crystal	symmetry	theory	CBM effective mass [m_e]
C<sub>11</sub>H<sub>9</sub>GaCl<sub>3</sub>N	P-1	ML-r2SCAN+rVV10	7.5
Ra<sub>2</sub>NaNbV<sub>4</sub>O<sub>13</sub>	P-1	ML-r2SCAN+U	7.9
Sr<sub>3</sub>CaSb<sub>2</sub>O<sub>9</sub>	P-3m1	ML-r²SCAN	0.34
C9H8CoGe2O6	Cc	ML-r2SCAN+rVV10	13.3
C11H17Bi3O3	Pc	ML-r2SCAN+rVV10	1.93
Li3InRh2O6	C2/m	ML-r²SCAN	1.65
Ba<sub>4</sub>Sr<sub>2</sub>SO<sub>5</sub>	Pnma	ML-r²SCAN	0.70
Li<sub>4</sub>O(O<sub>2</sub>)	Fddd	ML-r²SCAN	0.89
C<sub>22</sub>H<sub>18</sub>Ru<sub>2</sub>HgO<sub>10</sub>	P-1	ML-r2SCAN+rVV10	8.2
C<sub>2</sub>H<sub>9</sub>AlS<sub>2</sub>	P-1	ML-r2SCAN+rVV10	0.97
Ba<sub>4</sub>IrO<sub>6</sub>	R-3c	ML-r²SCAN	5.5
C<sub>14</sub>H<sub>13</sub>ISb<sub>2</sub>O<sub>2</sub>S	P-1	ML-r2SCAN+rVV10	3.8